Approximate values from a learned model for known or invented materials

| Crystal | Space group | Case | Theory | Ionization energy [eV] |
|---|---|---|---|---|
| BaWO4 | Cmcm | (010) surface, from the bulk band edges | ML-HSE | 7.70 |